ML estimates for possibly hypothetical materials:

Mg₃(AsS₄)₂ (P2₁/c, monoclinic) | ML-r²SCAN+U (remark: without LO-TO splitting) | top zone-centre optical mode 450 cm^-1
RaTi₂SnO₆ (R3m, rhombohedral) | ML-r²SCANh (remark: without LO-TO splitting) | top zone-centre optical mode 794 cm^-1